Estimates, from a fitted model

For each compound: ML-estimated fundamental gap [electronvolts]; ML-estimated formation enthalpy [eV per atom]; ML-estimated thermal conductivity [W/(m K)]
Sn0.92Cu0.08S2: 1.63 -0.47 2.4
Ga0.52Sb1.48Se0.15: 0.60 -0.18 1.9
Cu1 Ga1 Se4 (P2_1/m): 1.29 -0.39 1.9
Ag3 Cd3 Ga3 Rb2 Se10: 1.80 -0.72 0.47
NaVP2Se6: 1.13 -0.57 1.5
Bi2 Br11 K3 Sr1: 2.82 -1.46 0.32
P6_1 In1.88Ga0.12Se3: 1.90 -0.65 1.0
InSb0.5P0.5: 0.58 -0.23 7.1
Fe1.07O0.02Se0.98: 0.85 -0.37 4.4
Bi3 In6 K1 S17 Zn3: 1.94 -0.71 0.9
CsAgS4.85O0.15: 2.26 -0.43 0.53
Sr0.8Ba0.2Br2: 6.09 -2.49 0.67
Sr2Sn0.98Ge0.02: 0.80 -0.67 0.8
GaSe0.49Te0.51: 1.66 -0.68 7.7
Er1 O3 Pd1: 1.28 -2.32 4.6
R-3m Pb0.25Cu0.75F2: 3.35 -1.97 1.5